Formula & System & Method & Formation energy [eV] \\
\hline
Lu₃Ga₅O₁₂ garnet & neutral gallium vacancy (VGa), Ga-rich conditions & ML-r2SCAN & 8.87 \\